# Properties predicted by machine learning for materials that may not exist (not first-principles results)

With ML-r2SCAN+rVV10, we obtain for monolayer MoSi2N4 on TiS2 an unrelaxed separation energy per unit area of 0.29 J/m^2.